# Surrogate-model predictions for real and hypothetical materials (not simulated directly)

* Bi2TlO4F [P4/mmm]: ML-r²SCAN electron mass (in the ab plane) 0.3 m_e
* CaI2 (calcium iodide) [P4/n]: ML-r2SCAN+rVV10 electron mass (in the ab plane) 1.2 m_e
* Bi4In2S9 [P-3c1]: ML-r2SCAN+rVV10 electron mass (in the ab plane) 0.4 m_e
* CrBSmO6 [P312]: ML-r2SCAN+U electron mass (in the ab plane) 3 m_e
* Rb4S2ClF18 [P-3m1]: ML-r²SCAN electron mass (in the ab plane) 24 m_e
* Mg2In2S5 [P-3m1]: ML-r2SCAN+rVV10 electron mass (in the ab plane) 0.21 m_e
* Sc(H2PO4)3 (scandium dihydrogen phosphate) [R3c]: ML-r²SCAN electron mass (in the ab plane) 10 m_e
* TlHgI [P4_2/mnm]: ML-r2SCAN+rVV10 electron mass (in the ab plane) 0.27 m_e